Q: What does ML-DFT (r2SCAN) give for hexagonal RuCoP (P$\bar{6}$2m, #189)?
A: The percentage of solar radiation absorbed by an opaque slab is 43.7 %.

Q: What does ML-DFT (r2SCAN) give for Mg2Sr3Au3 (Immm)?
A: The percentage of solar radiation absorbed by an opaque slab is 30.2 %.

Q: What does ML-DFT (r2SCAN) give for rhombohedral ClAu$_{4}$Ag$_{2}$Sn (R$\bar{3}$m, #166)?
A: The percentage of solar radiation absorbed by an opaque slab is 36.2 %.

Q: What does ML-DFT (r2SCAN) give for monoclinic PdCoFe$_{3}$ (C2/m, #12)?
A: The percentage of solar radiation absorbed by an opaque slab is 35.0 %.

Q: What does ML-DFT (r2SCAN) give for tetragonal IrNi$_{4}$Ca$_{2}$S$_{3}$ (P$\bar{4}$m2, #115)?
A: The percentage of solar radiation absorbed by an opaque slab is 47.4 %.

Q: What does ML-DFT (r2SCAN) give for tetragonal FeHf$_{2}$Ge$_{2}$ (P4/mbm, #127)?
A: The percentage of solar radiation absorbed by an opaque slab is 48.8 %.

Task: estimate the ML-DFT (r2SCAN) result for tetragonal MnPd$_{2}$MgB (P4/mmm, #123).
Answer: percentage of solar radiation absorbed by an opaque slab 43.6 %

Q: What does ML-DFT (r2SCAN) give for monoclinic Ir$_{5}$Mn$_{5}$Hf$_{2}$ (C2/m, #12)?
A: The percentage of solar radiation absorbed by an opaque slab is 42.4 %.